We used a machine-learned model to estimate what the named method would give for every value below; these are not calculations or measurements. Some random noise has been added.

The short answer is that the ML-HSE06 pairwise binding energy for a defect pair in bixbyite Sc2O3 with interstitial W next to a single As atom replacing Sc (remark: all defects neutral) is 2.15 eV.
Our ML-HSE06 estimate of the binding energy (separated minus paired, all defects neutral) for Y substituting for Ge with Ni substituting for Si as its nearest neighbour in SiGe, ordered as zinc blende (the real alloy is random) is 1.99 eV.
In this work, the relaxed film-substrate work of separation for the interface between Sn(100) and Al2O3(0001) (corundum structure) containing F impurities at 1.4e15 cm⁻² (remark: not checked against measurements) at the ML-r2SCAN level is about 1.1 J/m2.
For Hf0.5Zr0.5O2 in hafnia's polar orthorhombic form, with Hf and Zr in alternate (001) planes containing Pd at an interstitial site and W substituting for Zr as nearest neighbours (remark: all defects neutral), ML-HSE06 gives the defect-pair binding energy as 4.7 eV.
For Rh(001)/δ-MoN-type MoN(10-11) with 5.8 atoms/nm² of Cl between film and substrate (remark: this method has passed no lab check, and failed one on pairs that react), we find the ML-r2SCAN+rVV10 relaxed work of separation to be 1.0 J/m².
Turning to an interstitial O atom at the interface of Ti5Sn3 (relaxed from COD 1541129) on Si(111) (remark: an idealized interface), the ML-r2SCAN interface segregation energy (lowest-energy interface site minus semiconductor bulk site) amounts to -0.8 eV.
The value we adopt for the ML-HSE06 complex binding energy (sum of the two neutral formation energies minus that of the neutral pair) of H occupying one Ge site directly beside the Fe interstitial in SiGe, ordered as zinc blende (the real alloy is random) is 3.3 eV.
